Machine-learning estimates, not calculations

1. α-Al2O3 (space group R-3c), complex of substitutional indium on the aluminum sublattice and an iron atom at an interstitial site: estimated HSE06 (remark: shallow levels aren't counted) transition level above valence band (+3/+2) 1.51 eV
2. β-Ga2O3, I in place of one O atom paired with Y at a Ga site: surrogate HSE06 (remark: shallow levels aren't counted) energy of the +4/+3 transition below the conduction band bottom 3.73 eV
3. HfSiO4 (space group I41/amd), Ni on the Hf sublattice with the Al-on-Hf substitution as its nearest neighbour: ML-estimated HSE06 (remark: shallow levels aren't counted) E_C − ε(+1/0) 6.89 eV
4. wurtzite GaN, nearest-neighbor pair of a La_Ga substitution and substitutional C on the Ga sublattice: ML-estimated HSE06 binding energy (positive if they attract) (Fermi level at the conduction band's bottom) 1.04 eV
5. 3C-SiC, tin in place of one carbon atom paired with interstitial fluorine: ML-HSE06 neutral-state association energy 1.86 eV
6. baddeleyite-type HfO2, silicon substituting for hafnium paired with a manganese interstitial: surrogate HSE06 charge-neutral pair binding energy 1.29 eV
7. wurtzite AlN, C on the N sublattice in the first coordination shell of the Sn-on-Al substitution: ML-HSE06 binding energy for all-neutral constituents 4.42 eV
8. HfZrO4 (space group Pc), calcium in place of one zirconium atom paired with the zirconium vacancy, an ordered alloy: surrogate HSE06 binding energy of the pair in charge state -2 0.77 eV
9. diamond cubic Si (space group Fd-3m), extra, interstitial Cr atom beside W on the Si site: ML-predicted HSE06 binding energy at E_F = the conduction band's bottom 0.92 eV
10. α-quartz SiO2, N_i-Na_i pair: ML-predicted HSE06 binding energy with pair and constituents neutral 5.21 eV
11. diamond, Mg on C's site next to Ni on C's site: ML-estimated HSE06 binding energy (positive if they attract) (Mg_C(+1) + Ni_C(0) → Mg_C–Ni_C(+1)) 5.76 eV
12. zinc-blende InP, Si at a site normally held by In in the first coordination shell of substitutional Cl on the P site: surrogate HSE06 (remark: shallow levels aren't counted) transition level above valence band (+3/+1) 0.6 eV